{"compound": "amorphous Ta66Ga18Sn13Zr3 oxide", "method": "ML-r2SCAN meta-GGA", "remark": "a learned potential made the glass", "ε_s": 16.1}
{"compound": "amorphous Ga34As4Ge6La56", "method": "ML-r2SCAN meta-GGA", "remark": "a learned potential made the glass", "ε_s": 21.7}